NaPO2F2 [C2/c], point defect Na_{F}, growth conditions giving the lowest defect formation energy / ML-r²SCAN with HSE06 band edges (remark: further charges may be stable) / defect formation enthalpy with the Fermi energy at midgap: 1.76 eV
K3Ag2Zr4F23 [P21/c] / ML-DFT-r2SCAN / electron effective mass: 19.5 m₀
Li4BeP2 [R-3m] / ML-r²SCAN and r²SCAN+rVV10 / low-frequency dielectric constant: 11.1
ZnTe(001)–Zr2Ni interface / ML-DFT-r2SCAN / interfacial energy per unit area (γ_int): 0.08 J m⁻²
K2ClF [P3] / ML-r²SCAN+rVV10 / hole effective mass: 7.8 m₀
trigonal SiO2(10-11) with a tetragonal La2O2Te(103) overlayer, lattice match 3 / ML-r²SCAN+rVV10 with HSE06 band edges / valence band offset (La2O2Te relative to SiO2): 4.22 eV
La2MnZn2Fe [P63/mmc] / ML-DFT-r2SCAN / formation enthalpy: -0.08 eV/atom
W2N [P63/mmc] / ML-PBEsol + spin-orbit coupling / bulk resistivity at room temperature: 21.5 μΩ cm